| Crystal | Method | Remark | Electron barrier [eV] |
|---|---|---|---|
| film of a-Be2Ga2O5 on GaN | ML-r2SCAN with hybrid band edges | a learned potential made the glass; this method failed a lab check | 1.35 |
| amorphous Be0.7Zr0.3O1.3 on AlGaAs2 | ML-r2SCAN with hybrid band edges | a learned potential made the glass; this method failed a lab check | 1.58 |
| film of a-Hf0.9In0.1O1.95 on GaSb | ML-r2SCAN with hybrid band edges | a learned potential made the glass; this method failed a lab check | 1.93 |
| film of a-In0.8Ti0.2O1.6 on 1L MoS2 | ML-r2SCAN with hybrid band edges | a learned potential made the glass; this method failed a lab check | -0.26 |